Machine-learning estimates, not calculations

formula; symmetry; case; method; remark; result
hexagonal La2O3; P-3m1; complex of arsenic in place of one lanthanum atom and tantalum at a lanthanum site; ML-predicted HSE06; shallow levels aren't counted; depth of the 0/-2 level below the CBM 1.08 eV
bulk hexagonal BN; -; Zr at a B site paired with a V_B vacancy; estimated HSE06; shallow levels aren't counted; 0/-1 thermodynamic level below the CBM 2.57 eV
wurtzite GaN; P63mc; Ge_Ga substitution paired with an extra, interstitial Co atom; ML-estimated HSE06; shallow levels aren't counted; energy of the +2/0 transition below the conduction band bottom 0.09 eV
bulk 2H-WS2; -; O_S-Sr_W pair; ML-HSE06; shallow levels aren't counted; distance of the -1/-2 level below the conduction band 0.74 eV
monoclinic HfO2; -; extra O atom between lattice sites adjacent to the Be_Hf substitutional defect; ML-estimated HSE06; shallow levels aren't counted; distance of the 0/-1 level below the conduction band 3.82 eV
HfZrO4; Pc; substitutional Ga on the O site with an interstitial Li atom as its nearest neighbour, an ordered alloy; ML-HSE06; shallow levels aren't counted; transition level below conduction band (+6/+4) 3.51 eV
4H-SiC; P63mc; nearest-neighbor pair of Te on the Si site and Cu replacing a C atom; surrogate HSE06; shallow levels aren't counted; charge transition level (0/-1) below the conduction band minimum 1.14 eV
β-Si3N4; -; vacancy of N next to interstitial Be; estimated HSE06; shallow levels aren't counted; transition level below conduction band (-2/-3) 0.35 eV
α-Al2O3; -; first-neighbour pair formed by Be occupying one Al site and the Si-on-O substitution; surrogate HSE06; shallow levels aren't counted; charge transition level (+5/+3) below the conduction band minimum 6.19 eV
silicon; -; Se_Si-Cr_i complex; ML-estimated HSE06; shallow levels aren't counted; CBM-referenced depth of ε(+1/0) 0.11 eV
wurtzite AlN; -; Ge on Al's site next to interstitial Cl; ML-HSE06; shallow levels aren't counted; energy of the 0/-2 transition below the conduction band bottom 0.68 eV
wurtzite ZnO; -; Ag on Zn's site next to interstitial Cl; ML-estimated HSE06; shallow levels aren't counted; energy of the +1/0 transition below the conduction band bottom 1.82 eV